Within ML-HSE, Li4Al3Ge3O12(NO2) [Cc] is found to have a predicted Eg of 4.76 eV.
The Ag–Ge exchange defect in Ag₆GeO₈Se [No. 141] (charge: 0) was studied in ML-r²SCAN, where its total energy change on exchanging the positions of two nearby atoms equals 4.67 eV.
Pt₅Cr₉V₆ [No. 166] was studied in ML-r²SCAN, where its orientation-averaged linear expansion coefficient α(300 K) equals 10.5 ppm/K.
Y substituting for In in Al₃InN₄ [No. 6] was studied in ML-HSE (remark: further charges may be stable), where its E(0/1+) - E_VBM equals 0.14 eV.
Within an ML model of a dielectric-dependent hybrid with spin–orbit coupling, a Ba₀.₅Sr₀.₅Sn₀.₅Ti₀.₅O₃/CaSnO₃ heterostructure grown on CaZr₀.₇₅Ti₀.₂₅O₃(001) (remark: this method failed a lab check) is found to have a VBM of Ba₀.₅Sr₀.₅Sn₀.₅Ti₀.₅O₃ relative to CaSnO₃ of 0.45 eV.
N on O's site in SrVO2(PO4) [P21/c] was studied in ML-HSE (remark: further charges may be stable), where its E(1-/0) - E_VBM equals 2.20 eV.
Co and Pd on each other's sites in Ti5Co6Pd [Cmmm] (charge: 0) was studied in ML-r²SCAN, where its total energy change on exchanging the positions of two nearby atoms equals -0.07 eV.
Within ML-r²SCAN, a neutral Cu-site vacancy in Cu₅Pd₅Sm₂ [No. 65] (Cu-rich) is found to have a formation energy of 1.00 eV.
HfMo2 on ZnO(10-10) was studied in ML-r2SCAN with HSE06 band edges (remark: this method failed a lab check), where its electron injection barrier equals -0.16 eV.
Within ML-r2SCAN+U, Ta4TiRuO13 [P-6m2] is found to have a heat of formation of -2.88 eV atom⁻¹.
Within ML-r2SCAN+U, InKW2O6 [R3] is found to have a G of 45.2 GPa.
Within ML-r²SCAN, a film of TiSb₂ on c-BN (001) is found to have an energy per unit interface area of 3.82 J/m2.